Predictions of a model fitted to DFT for possibly hypothetical materials (not simulated directly)

According to ML-GW (G0W0@r2SCAN), Na5Ca3Sb2O10 (space group P1) has an estimated band gap with spin-orbit coupling of 3.13 eV.